# Output of a DFT surrogate for possibly hypothetical materials (not calculations)

[ML-r2SCAN+U] IrNiSrO₆ (P312, #149): Debye temperature = 393 K
[ML-r2SCAN] Pd(TeO3)2 (R-3m), at 300 K: median heat-carrier lifetime = 18.9 ps
[ML-r2SCAN] Sr2MgCu3Sn4 (P-4m2): Debye temperature = 248 K
[ML-r2SCAN+U] Y2FeSnO6 (P21/c): mean atomic volume = 12.1 A^3/atom